Properties predicted by machine learning.

CdCl2(0001) (R-3m) on top of MgTe(111)A (F-43m) by ML-r²SCAN+rVV10 with HSE06 band edges => hole barrier from CdCl2 into MgTe -3.59 eV
Sr6MgAu2 (Immm) by ML-DFT-r2SCAN => estimated band-gap energy 0.00 eV
BaNiO2 (Cmcm), manganese replacing nickel (Mn_{Ni}) by ML-r²SCAN with HSE06 band edges (remark: further charges may be stable) => transition level ε(1+/0) measured from the VBM 1.34 eV
HfGe4As4 (I4/mmm) by ML-r²SCAN+rVV10 => E_form -0.08 eV atom⁻¹
a-As22Ge13Si18Se47 by an ML model of a learned potential => mass per unit volume 3.81 g cm⁻³
Pd7Al8 (10-10) surface (P-3m1) by ML-r²SCAN+rVV10 => work function φ 4.60 eV
Cu71Ni21P8 metallic glass by ML-DFT-r2SCAN (remark: a learned potential made the glass) => density (d) 8.59 g cm⁻³
LaBr2P2 (103) surface (I4/mmm) by ML-DFT-r2SCAN => surface formation energy 0.16 J m⁻²
Ba3Hf2Be5Ga2P3 (P-3) by ML-r²SCAN+rVV10 => ħω_p 2.80 eV
Pm-3m YAg(100) on P4mm BaTiO3(110) by ML-r²SCAN+rVV10 (remark: this method failed a lab check) => ideal work of separation 2.57 J m⁻²
PNiTe (P3m1) by ML-r²SCAN+rVV10 => E_form -0.19 eV atom⁻¹
SnPt6O8 (111) surface (Pm-3) by ML-DFT-r2SCAN => surface formation energy 1.13 J m⁻²